These calculated values have been blurred a little, so none is exact

crystal, space group, system, method, remark, result
BN, F-43m, "interstitial Na diffusion, zinc-blende, charge +1", approximate r2SCAN, -, long-range migration barrier (in all three dimensions) 1.95 eV
germanium, -, Br_int^+1, approximate r2SCAN, -, migration enthalpy (in all three dimensions) 1.68 eV
hexagonal GaN, -, iron replacing a gallium atom paired with the gallium vacancy, approximate HSE06, -, pair binding energy (Fe_Ga(0) + v_Ga(-3) → Fe_Ga–v_Ga(-3)) 0.36 eV
monoclinic HfO2, P21/c, Ca_Hf-In_Hf complex, approximate HSE06, the host may rearrange around Ca_Hf–In_Hf(0); the host may rearrange around Ca_Hf–In_Hf(-1), location of ε(0/-1) above the valence band edge 1.2 eV
monoclinic ZrO2, -, Nb on the Zr site next to a vacant Zr site, approximate HSE06, the host may rearrange around Nb_Zr–v_Zr(+1); the host may rearrange around Nb_Zr–v_Zr(0), energy of the +1/0 transition below the conduction band bottom 3.46 eV
Ta, Im-3m, "Re_Ta + V_Ta complex, bcc", approximate r2SCAN, -, migration barrier (in all three dimensions) 2.28 eV
LaAlO3, R-3c, "F migration by the interstitial mechanism, rhombohedral, charge -1", approximate r2SCAN, -, migration barrier (in all three dimensions) 0.59 eV
HfZrO4, Pc, "La substituting for Hf as a nearest neighbour of Sr substituting for Hf, an ordered alloy", approximate HSE06, the host may rearrange around La_Hf–Sr_Hf(+1); the host may rearrange around Sr_Hf(+1), fixed-charge binding energy (q = +1) -0.27 eV
alpha-Al2O3, -, Si_Al-Zn_Al pair, approximate HSE06, -, transition level below conduction band (+1/0) 7.42 eV
AlN, -, "Fe interstitial carrying total charge 0, wurtzite, unpaired electrons: 2", approximate HSE06, "2 of the search's elastic bands or relaxations gave no result, which could hide a lower path", migration enthalpy (within the (0 0 1) plane) 1.54 eV
"crystalline InGaZnO4, with Ga and Zn ordered in rows", -, nearest-neighbor pair of an O_i interstitial and Al on the Ga site, approximate HSE06, -, binding energy associated with Al_Ga(0) + O_i(-2) → Al_Ga–O_i(-2) -0.25 eV
zinc-blende SiGe, F-43m, "F_i defect paired with an interstitial O atom at nearest-neighbour distance, an ordered alloy", approximate HSE06, F_i can rearrange into a lower defect, energy released by the reaction F_i(-1) + O_i(0) → F_i–O_i(-1) 0.55 eV
diamond cubic Si, Fd-3m, Ga occupying one Si site as a nearest neighbour of one Sn atom in place of a host Si atom, approximate HSE06, -, ε(0/-1) referenced to the valence band edge -0.03 eV
β-Si3N4, -, C_N-H_i pair, approximate HSE06, -, transition level above valence band (0/-2) 4.73 eV
4H-SiC, -, "Al on Si moving with a neighbouring V_Si carrying total charge -1, unpaired electrons: 2", approximate HSE06, -, migration energy (within the (0 0 1) plane) 5.61 eV
zinc-blende GaAs, -, interstitial Li atom in charge state +1, approximate r2SCAN, -, rate-limiting migration barrier (in all three dimensions) 0.56 eV